compound & space group & theory & intrinsic resistivity at 300 K [μΩ-cm] \\
\hline
Ni2Be & I4/mcm & ML-r²SCAN & 6.9 \\